Estimated by a model fitted to DFT

| Crystal | Functional | Remark | Result |
|---|---|---|---|
| hexagonal Mg(10-10) with an orthorhombic ZrSi(010) overlayer | ML-r²SCAN+rVV10 | - | ideal work of separation (W_sep) 1.88 J/m^2 |
| P6/mmm YSi2(10-10) on P42/mnm MnO2(100) | ML-r²SCAN+rVV10 | this method failed a lab check: work of separation | ideal work of separation (W_sep) 1.81 J/m^2 |
| W(110) on GeO2(0001) (quartz structure) | ML-r²SCAN+rVV10 | this method failed a lab check: a work of adhesion's change between two substrates | separation work 0.74 J/m^2 |
| B2 HoHg(100) with an orthorhombic V₂B₃(010) overlayer | ML-r²SCAN+rVV10 | - | ideal work of separation (W_sep) 3.29 J/m^2 |
| trigonal Mg₃Sb₂(0001) with a NiAs-type RhTe(10-10) overlayer | ML-r²SCAN+rVV10 | this method failed a lab check: work of separation | ideal work of separation (W_sep) 0.78 J/m^2 |
| hexagonal SrPd₅(0001) with a monoclinic TaSb₂(10-1) overlayer | ML-r²SCAN+rVV10 | - | ideal work of separation (W_sep) 2.75 J/m^2 |
| In(101) on a ReB₂(10−10) substrate | ML-r²SCAN+rVV10 | this method has passed no lab check, and failed one on pairs that react | separation work 2.52 J/m^2 |
| hexagonal YGa₂(0001) with a cubic RuAl(100) overlayer | ML-r²SCAN+rVV10 | - | ideal work of separation (W_sep) 4.7 J/m^2 |
| cubic GaSb(100) with a CsCl-type TiRe(100) overlayer | ML-r²SCAN+rVV10 | this method failed a lab check: work of separation | ideal work of separation (W_sep) 3.37 J/m^2 |
| cuprite Cu₂O(111) with a cubic CoCr₂O₄(111) overlayer | ML-r²SCAN+rVV10 | - | ideal work of separation (W_sep) 1.37 J/m^2 |
| orthorhombic perovskite SrRuO₃(010) with an antifluorite Rh₂P(100) overlayer | ML-r²SCAN+rVV10 | - | ideal work of separation (W_sep) 3.53 J/m^2 |
| cubic Mg₃P₂(110) with a monoclinic TaSe₃(001) overlayer | ML-r²SCAN+rVV10 | this method failed a lab check: work of separation | ideal work of separation (W_sep) 0.67 J/m^2 |
| Bi(0001) on TiB(101) (FeB structure) | ML-r²SCAN+rVV10 | this method has passed no lab check, and failed one on pairs that react | separation work 1.54 J/m^2 |
| body-centered cubic Na(110) with a hexagonal La₁₀Si₈O₃(10-10) overlayer | ML-r²SCAN+rVV10 | - | ideal work of separation (W_sep) 0.91 J/m^2 |
| orthorhombic Te₂SO₇(010) with a rutile-type IrO₂(110) overlayer | ML-r²SCAN+rVV10 | this method failed a lab check: work of separation | ideal work of separation (W_sep) 0.45 J/m^2 |
| Pm-3m BaNbO3(111) on Fm-3m Au(110) | ML-r²SCAN+rVV10 | - | ideal work of separation (W_sep) 2.58 J/m^2 |
| normal spinel MgIn₂S₄(100) with a tetragonal FePt(001) overlayer | ML-r²SCAN+rVV10 | this method failed a lab check: work of separation | ideal work of separation (W_sep) 2.07 J/m^2 |
| Fd-3m Bi2Ir2O7(110) on C2/m SrBi2O4(100) | ML-r²SCAN+rVV10 | this method failed a lab check: work of separation | ideal work of separation (W_sep) 0.62 J/m^2 |
| PuBr3-type DyCl₃(010) with a tetragonal NbPd₃(101) overlayer | ML-r²SCAN+rVV10 | this method failed a lab check: work of separation | ideal work of separation (W_sep) 1.18 J/m^2 |
| La(001) on a baddeleyite-structured HfO₂(111) substrate | ML-r²SCAN+rVV10 | this method failed a lab check: a work of adhesion's change between two substrates | separation work 1.4 J/m^2 |
| hexagonal TaB₂(0001) with a cubic Ba₃SnO(100) overlayer | ML-r²SCAN+rVV10 | - | ideal work of separation (W_sep) 2.36 J/m^2 |
| Pm-3m YPt3(100) on Cmcm ZrSi(010) | ML-r²SCAN+rVV10 | - | ideal work of separation (W_sep) 4.67 J/m^2 |
| orthorhombic Rb₂S₅(001) with a monoclinic Pt₅Se₄(001) overlayer | ML-r²SCAN+rVV10 | this method failed a lab check: work of separation | ideal work of separation (W_sep) 0.58 J/m^2 |
| Nb(110) on an Y₂O₃(110) substrate | ML-r²SCAN+rVV10 | this method failed a lab check: a work of adhesion's change between two substrates | separation work 1.67 J/m^2 |